Machine-learning estimates, not calculations

Crystal & Space group & Case & Method & Remark & Result \\
\hline
wurtzite AlN & - & interstitial N next to interstitial Na & estimated HSE06 & - & binding energy in the neutral charge state 4.12 eV \\
HfO2 & Pca21 & As on Hf's site next to Ti on Hf's site & ML-HSE06 & shallow levels aren't counted & energy of the +2/+1 transition above the valence band top 0.48 eV \\
alpha-Al2O3 & R-3c & defect pair of interstitial vanadium and gallium at the aluminum position & ML-DFT-HSE06 & shallow levels aren't counted & transition level above valence band (0/-1) 6.66 eV \\
wurtzite BeO & - & complex of an interstitial O atom and Ba at a site normally held by Be at nearest-neighbour separation & surrogate HSE06 & - & binding energy of the pair in charge state -4 1.03 eV \\
monoclinic Ga2O3 & - & Mo-on-Ga substitution immediately neighbouring a single Mo atom replacing Ga & ML-HSE06 & - & charge-conserving binding energy for Mo_Ga(0) + Mo_Ga(0) → Mo_Ga–Mo_Ga(0) 0.19 eV \\
crystalline InGaZnO4, with Ga and Zn ordered in rows & - & nearest-neighbour configuration of S on the O sublattice and a single H interstitial & estimated HSE06 & - & binding energy (Fermi level at the valence band's top) -1.09 eV \\
4H-SiC & - & Cl on C's site next to interstitial K & ML-predicted HSE06 & - & energy lowering upon pairing, Cl_C(+2) + K_i(+1) → Cl_C–K_i(+3) -0.61 eV \\
monoclinic ZrO2 & P21/c & aluminum atom occupying a zirconium site paired with a vacancy on the zirconium site & ML-predicted HSE06 & shallow levels aren't counted & thermodynamic -1/-3 level above the valence band 2.06 eV \\
diamond & - & S at a site normally held by C next to an extra Cl atom between lattice sites & ML-predicted HSE06 & - & defect-pair binding energy for S_C(+1) + Cl_i(0) → S_C–Cl_i(+1) 1.95 eV \\
wurtzite GaN & P63mc & first-neighbour pair formed by one In atom in place of a host Ga atom and the N monovacancy & surrogate HSE06 & shallow levels aren't counted & +3/+2 level below the conduction band minimum 3.04 eV \\
β-Si3N4 & - & S on N's site next to interstitial Fe & ML-predicted HSE06 & shallow levels aren't counted & transition level above valence band (-1/-2) 5.49 eV \\
zinc-blende AlAs & - & one Na atom in an interstitial position paired with Ag on the Al sublattice at nearest-neighbour distance & ML-estimated HSE06 & shallow levels aren't counted & ε(+1/0) measured down from the conduction band edge 1.88 eV \\